Task: estimate the ML-HSE06 + spin-orbit coupling result for the Al0.125Ga0.875P0.625Sb0.375–GaAs1−xPx (x = 0.1875) heterointerface on a (001) Zn0.875Cd0.125Se substrate (remark: this method failed a lab check).
Answer: valence-band offset (first layer minus the second layer) 0.21 eV